Throughout this document, values are a machine-learned model's estimates of what the named functional would produce, not calculations or measurements. Some random noise has been added.

Checked the ML-predicted r²SCAN interfacial work of separation (both surfaces relaxed, impurity retained by the one that binds it more strongly) for Cr (110) on N-ended TaN (11-21) (ε-TaN type) with a sheet density of 1.0e15 F atoms per cm² between them (remark: not checked against measurements) and got 1.0 J m-2.
In the case of the Pb (111)/Ti-ended 211 MAX-type Ti2AlC (0001) junction incorporating 4.1 atoms of S per square nanometre (remark: this method has passed no lab check, and failed one on pairs that react), the relaxed work of separation (cost per unit area of detaching the film, with the impurity on the more favourable face) from ML-predicted r²SCAN+rVV10 is 0.9 J m-2.
System: Be on Si's site next to interstitial S in zinc-blende SiGe (F-43m, an ordered alloy); functional: ML-predicted HSE06; binding energy (positive if they attract) (between neutral defects): about 1.3 eV.
The value we adopt for the ML-predicted HSE06 binding energy of the complex (energy cost of separating the pair) for neutral pair from neutral constituents of Wᵢ-Znᵢ in alpha-Al₂O₃ (R-3c) is -0.36 eV.
In ML-predicted HSE06, the binding energy (neutral defects, positive = bound) associated with the Cd–Mn complex (Cd_Sr–Mn_i) in tetragonal SrTiO3 is about 1.8 eV.
For reference, the ML-predicted r²SCAN work of separation (relaxed separated slabs minus the joined interface, per unit area, with the impurity on its preferred side) for Fe (110)/BaO-ended cubic perovskite-type BaTiO3 (001) with 3.2 O atoms per square nanometre between film and substrate (remark: not checked against measurements) is 0.1 J m-2.
Note on C49-type HfSi2 (101) coated with Al (111), with 1.1e15 O atoms per square centimetre at the boundary (remark: this method has passed no lab check, and failed one on pairs that react): relaxed interfacial work of separation with ML-predicted r²SCAN+rVV10 is about 0.63 J m-2.
The ML-predicted HSE06 value of the association energy (energy cost of separating the pair) for neutral defects for Bi replacing Ga complexed with the Co interstitial in indium gallium zinc oxide (InGaZnO4) (P2/m, long-range-ordered alloy) is about 0.5 eV.
For a system consisting of the Li–Sn complex (Li_Si–Sn_Ge) in zinc-blende SiGe (No. 216, chemically ordered alloy), the ML-predicted HSE06 pairing energy for neutral defects (isolated defects minus complex) is 0.6 eV.
For a layer of Na (110) on a substrate of Ti-ended Mn5Si3-type Ti5Si3 (10-11) with 0.40 ML of O sandwiched between them (remark: this method has passed no lab check, and failed one on pairs that react), the interfacial work of separation at the ML-predicted r²SCAN+rVV10 level of theory is 1.01 J m-2.
Property: film-substrate work of separation (including relaxation, with the impurity remaining on the surface where it is more stable); system: an overlayer of W (110) on X1 oxyorthosilicate-type La2SiO5 (-101) with 2.8 atoms/nm² of Cl at the buried interface (remark: this method failed a lab check: a work of adhesion's change between two substrates); ML-predicted r²SCAN+rVV10 value: 0.5 J m-2.
ML-predicted HSE06 | the nearest-neighbour pair of the Cu-on-W substitution and the Li-on-W substitution in monolayer WS2 | binding energy (energy released when two neutral defects form a neutral pair) | about 0.6 eV
With ML-predicted r²SCAN+rVV10, the relaxed separation work for a film of Re (0001) on anti-anatase-type Mo2N (001) with S at a dose of 1.0e15 cm^-2 at the interface (remark: this method has passed no lab check, and failed one on pairs that react) is 1.61 J m-2.
For the relaxed film-substrate work of separation of fluorite-type CaF2 (111) coated with Co (0001), with 6.6e14 Cl atoms per square centimetre at the boundary (remark: not checked against measurements), ML-predicted r²SCAN yields 0.0 J m-2.
The ML-predicted HSE06 functional places the complex binding energy (neutral pair from neutral constituents, positive if bound) for the S-Na pair (S$_\text{i}$–Na$_\text{i}$) in diamond cubic Si (Fd$\bar{3}$m) at 1.3 eV.
